In place of calculations or measurements, all entries below give a machine-learned model's estimate of what the named method would yield. Some random noise has been added.

ML-estimated r2SCAN predicts the segregation energy (energy change on moving the dopant from inside the semiconductor to its most stable interface site) for Ta2B (relaxed from COD 1511330) on Si(110) with the Ag interstitial at the interface (remark: an idealized interface) to be about -1.7 eV.
With the ML-estimated r2SCAN functional, the interface segregation energy for Ag at an interstitial site at the interface of Zr2Si on SiGe(110) (remark: an idealized interface) works out to about -2.4 eV.
In ML-estimated r2SCAN, the interface segregation energy associated with P on the Si sublattice at the amorphous Ba0.8La0.2O1.1/Si(001) interface (remark: an idealized interface; a learned potential made the glass) is about -0.4 eV.
Our ML-estimated HSE06 estimate of the pairwise binding energy for a single S atom replacing C directly beside an extra Ti atom between lattice sites in SiC (P63mc) (remark: all defects neutral) is 0.5 eV.
Applied to one Pt atom in an interstitial position added to a vacancy whose nearest neighbours include one C in Si (Fd-3m), ML-estimated HSE06 gives the interstitial binding energy (relative to the existing neutral cluster and a distant neutral interstitial, positive if bound) as about 4.78 eV.
In the case of an interstitial Zr atom with a single F atom replacing O as its nearest neighbour in β-Ga2O3, the binding energy (separated minus paired, all defects neutral) from ML-estimated HSE06 is -0.7 eV.
Using ML-estimated r2SCAN+rVV10, we find that the relaxed separation work for the Au(111)/scheelite-type BaWO4(001) junction incorporating 0.15 ML of S (remark: this method failed a lab check: a work of adhesion's change between two substrates) is 0.46 J/m².
ML-estimated r2SCAN work of separation for a layer of Pb(111) on a substrate of RuB2(110) (ruthenium diboride structure) with 12.7 C atoms per square nanometre sandwiched between them (remark: not checked against measurements): 0.8 J/m².
At the ML-estimated r2SCAN level, the relaxed adhesion energy (work per area to split the interface, minimized over which surface keeps the impurity) for Sn(100) on TiSi2(010) (C49 structure) with 0.50 ML of B between them (remark: not checked against measurements) is 1.17 J/m2.
